Properties predicted by machine learning for known or invented materials (not calculations):

[ML-r2SCAN+U] Li₄MnTaO₆ in C2: formation energy per atom = -2.6 eV per atom
[ML-r2SCAN+rVV10] Pb₅La₂S₈ in C2/m: formation energy per atom = -1.3 eV per atom
[ML-r2SCAN+U+rVV10] Gd₂CuFeO₆ in P2₁/c: formation energy per atom = -2.5 eV per atom
[ML-r²SCAN] PdAg in Fd-3m: formation energy per atom = -0.1 eV per atom